a-Ga₀.₅₆Sb₀.₂₅Al₀.₁₂Ge₀.₀₇ | ML-r²SCAN+rVV10 (remark: a learned potential made the glass) | ρ: 5.49 g cm⁻³